These calculated values have been blurred a little, so none is exact.

Approximate HSE06 hybrid DFT impurity energy difference (Al₀.₂₅Ga₀.₇₅As bulk minus GaAs bulk) for Ge_Al or Ge_Ga at the Al₀.₂₅Ga₀.₇₅As/GaAs(001) interface (1.56×10¹⁴/cm²): 0.0 eV.
With exchange and correlation described by approximate r2SCAN meta-GGA, the E_seg (from bulk Ge) for Sb in place of Ge or Si at the interface of Ge on Si(110) (0.8×10¹⁴ per cm²) is 0.0 eV.
Entry for Pb in place of Ge or Si at the interface of Ge on Si(110) (1.59×10¹⁴ per cm²): approximate r2SCAN meta-GGA E_seg (from bulk Ge) = 0.1 eV.
For C replacing O neighboring an interstitial Na atom in α-quartz SiO₂ (remark: C_O–Na_i(+3) may not be converged; the host may rearrange around C_O–Na_i(+3)), the association energy (positive if bound) for C_O[2+] + Naᵢ[+] -> (C_O–Naᵢ)[3+] at the approximate r2SCAN meta-GGA level of theory is about -1.61 eV.
